Ca3O2 (space group R-3m, no. 166); ML-r2SCAN+rVV10; average volume per atom 18.8 Å^3/atom
La6PdAu (space group I4/mmm, no. 139); ML-r²SCAN; C33 55 GPa
Zr3MoC2N2 (space group C2/c, no. 15); ML-r²SCAN; Im ε_inter at ħω = 5 eV 9.2
CsAsP2S8 (space group P-1, no. 2); ML-r2SCAN shifted to the HSE06 gap; Abbe number V_d 9.7